TlTi3N [Cmcm]
functional: ML-DFT (r2SCAN)
estimated Eg: 0.00 eV

Nd5Ge3N [P63/mcm]
functional: ML-DFT (r2SCAN)
remark: 4f levels left out
estimated Eg: 0.00 eV

UCaRa2N4 [P2/m]
functional: ML-DFT (r2SCAN)
estimated Eg: 0.76 eV

Fe7Ba3B2 [C2/m]
functional: ML-DFT (r2SCAN)
estimated Eg: 0.00 eV